Surrogate-model predictions

m-HfO2, nearest-neighbour pair of Al substituting for Hf and Be at an interstitial site
functional: surrogate HSE06
remark: shallow levels aren't counted
+2/+1 level below the conduction band minimum: 5.53 eV

wurtzite AlN, substitutional Na on the Al site directly beside an interstitial N atom
functional: estimated HSE06
remark: shallow levels aren't counted
distance of the +3/+2 level below the conduction band: 5.57 eV

2H-WSe2, Li atom occupying a W site next to a K_i interstitial
functional: ML-estimated HSE06
remark: shallow levels aren't counted
depth of the 0/-1 level below the CBM: 0.97 eV

bixbyite In2O3, hafnium at an indium site next to selenium on the oxygen site
functional: ML-predicted HSE06
remark: shallow levels aren't counted
CBM-referenced depth of ε(+5/+3): 2.18 eV

2H-MoS2, Se substituting for S immediately neighbouring the Be-on-Mo substitution
functional: ML-estimated HSE06
remark: shallow levels aren't counted
depth of the -1/-2 level below the CBM: 0.83 eV

zinc-blende ZnS, As occupying one S site and substitutional Ag on the Zn site on neighbouring sites
functional: ML-estimated HSE06
remark: shallow levels aren't counted
depth of the +1/0 level below the CBM: 3.06 eV

fluorite CaF2, first-neighbour pair formed by Ge at a site normally held by Ca and the Ta-on-Ca substitution
functional: estimated HSE06
remark: shallow levels aren't counted
charge transition level (+3/+2) below the conduction band minimum: 5.26 eV